KYbO<sub>2</sub> in R-3m, T = 300 K by ML-r²SCAN → isotopically pure lattice thermal conductivity 10.8 W/(m K)
K<sub>6</sub>Mg<sub>4</sub>Zn<sub>2</sub>Cd<sub>3</sub>As<sub>8</sub> in P-1 by ML-r2SCAN+rVV10 → mean lattice thermal conductivity with one isotope of each element at 300 K by the Boltzmann equation in r2SCAN 1.15 W/(m K)
Sc3NiGaS7 in P63, at 300 K by ML-r²SCAN → isotopically pure lattice thermal conductivity 2.76 W/(m K)
La2Tc2O7 in Fd-3m, at 300 K by ML-r²SCAN → isotopically pure lattice thermal conductivity 4.8 W/(m K)
Cs<sub>2</sub>Cd<sub>2</sub>InGaTe<sub>6</sub> in C2 by ML-r²SCAN → mean lattice thermal conductivity with one isotope of each element at 300 K by the Boltzmann equation in r2SCAN 0.316 W/(m K)
Ag<sub>2</sub>InGaSe<sub>4</sub> in I-42m by ML-r²SCAN → mean lattice thermal conductivity with one isotope of each element at 300 K by the Boltzmann equation in r2SCAN 0.84 W/(m K)
orthorhombic KRb₃Lu₄O₈ in #63, T = 300 K by ML-r²SCAN → isotopically pure lattice thermal conductivity 4.9 W/(m K)
CsKIn<sub>2</sub>Sb<sub>8</sub> in C2, temperature: 300 by ML-r2SCAN+rVV10 → mean lattice thermal conductivity with one isotope of each element at 300 K by the Boltzmann equation in r2SCAN 0.64 W/(m K)
half-Heusler GdNiSb, T = 300 K by ML-r²SCAN → isotopically pure lattice thermal conductivity 7.5 W/(m K)
B<sub>14</sub>Te<sub>7</sub>PbO<sub>43</sub> in C2/c, T = 300 K by ML-r2SCAN+rVV10 → isotopically pure lattice thermal conductivity 4.0 W/(m K)
Ti<sub>2</sub>O<sub>3</sub>S in P4/nmm, temperature: 300 by ML-r²SCAN → mean lattice thermal conductivity with one isotope of each element at 300 K by the Boltzmann equation in r2SCAN 9.4 W/(m K)
NbB<sub>2</sub>SbO<sub>8</sub> in I4<sub>1</sub>/amd, temperature: 300 by ML-r²SCAN → mean lattice thermal conductivity with one isotope of each element at 300 K by the Boltzmann equation in r2SCAN 28.5 W/(m K)
NaScBr4 in Pbcn, at 300 K by ML-r2SCAN+rVV10 → isotopically pure lattice thermal conductivity 0.64 W/(m K)
BiCrGeO<sub>5</sub> in Pnnm, T = 300 K by ML-r2SCAN+U → isotopically pure lattice thermal conductivity 4.6 W/(m K)
Sr<sub>24</sub>HfGe<sub>7</sub>O<sub>40</sub> in Imm2 by ML-r²SCAN → mean lattice thermal conductivity with one isotope of each element at 300 K by the Boltzmann equation in r2SCAN 1.33 W/(m K)
Hf<sub>3</sub>O<sub>3</sub>N<sub>2</sub> in Cm, T = 300 K by ML-r²SCAN → isotopically pure lattice thermal conductivity 14.3 W/(m K)